{"formula": "AgBiSnS3", "sg": "P21/m", "xc": "ML-HSE06", "refractive index (RI)": 3.33}
{"formula": "Ti-Nb-W-Al compound Ti₃NbW₂Al₂", "sg": "P3m1", "xc": "ML-r²SCAN", "reflectance at a wavelength of 650 nm [%]": 55.9}
{"formula": "Y3Sc4Ge3B4", "sg": "P4/m", "xc": "ML-r²SCAN", "lowest plasmon frequency [eV]": 16.0}
{"formula": "Zr₆Zn₃SbTe₁₃S₄", "sg": "Immm", "xc": "ML-r²SCAN", "crystal density [g/cm^3]": 5.57}
{"formula": "Sn-Mg-Ga-Ca compound SnMg₂Ga₄Ca", "sg": "R3̄m", "xc": "ML-r²SCAN", "plasmonic quality factor −ε1/ε2 at 633 nm": 0.91}
{"formula": "Ni₃₂N₁₅S₈O₁₆F", "sg": "P1", "xc": "ML-r2SCANh", "net magnetic moment μ [Bohr magnetons per atom]": 0.001}
{"formula": "Sr2FOBr", "sg": "P3m1", "xc": "ML-r2SCAN+rVV10", "hole effective mass mh* in the (001) plane [mₑ]": 8.8}
{"formula": "Na₃Sn₂GeP₃", "sg": "P3̄", "case": "at a temperature of 300 K", "xc": "ML-r2SCAN+rVV10", "median group velocity of heat-carrying phonons [km s⁻¹]": 2.04}
{"formula": "Fe-Be compound Fe₆Be₇", "sg": "R3̄m", "xc": "ML-r²SCAN", "lowest principal unscreened plasma frequency [eV]": 4.05}
{"formula": "Li-V-Os compound LiV₃Os₄", "sg": "R3̄m", "xc": "ML-r²SCAN", "elastic modulus (E) [GPa]": 358}
{"formula": "CuThCl6", "sg": "C2/m", "xc": "ML-r2SCAN+rVV10", "formation energy E_f calculated with spin–orbit coupling (SOC) [eV/atom]": -1.80}
{"formula": "diphosphorus trisulfide", "sg": "P1̄", "case": "phosphorus antisite on the sulfur site (P_S)", "xc": "ML-r2SCAN+rVV10 with HSE06 band edges", "remark": "further charges may be stable", "(+/0) donor level below the conduction band [eV]": 2.18}